Machine-learning estimates, not calculations

crystal & theory & remark & W_sep [J m⁻²] \\
\hline
film of orthorhombic LaYO3(001) on cubic CdSe(110) & ML-predicted r²SCAN+rVV10 & - & 1.14 \\
film of hexagonal SrIn2P2(10-10) on tetragonal InGaAs2(100) [zincblende (110)] & ML-predicted r²SCAN+rVV10 & - & 0.61 \\
film of rhombohedral Fe2O3(01-12) on rhombohedral MgPdF6(01-12) & ML-predicted r²SCAN+rVV10 & - & 0.88 \\
film of orthorhombic Au2O3(110) on tetragonal Bi2O2Se(103) & ML-predicted r²SCAN+rVV10 & - & 2.23 \\
P42/mnm V8N(110) on F-43m CuI(110) & ML-predicted r²SCAN+rVV10 & this method failed a lab check: work of separation & 2.1 \\
P4/mmm CoPt(100) on I4/mmm Sr4P2O(001) & ML-predicted r²SCAN+rVV10 & this method failed a lab check: work of separation & 1.88 \\
TiN(001)/Al-ended AlB2(0001) interface & ML-predicted r²SCAN+rVV10 & this method has passed no lab check, and failed one on pairs that react & 1.6 \\
film of hexagonal Co(0001) on cubic CoSi2(111) & ML-predicted r²SCAN+rVV10 & - & 4.01 \\